formula & symmetry & functional & predicted band gap [eV] \\
\hline
Sr$_3$Al$_2$As$_4$ & Pnnm, orthorhombic & ML-HSE06 & 1.35 \\
RbAg$_2$I$_3$ & Cmcm, orthorhombic & ML-HSE06+D3 & 3.29 \\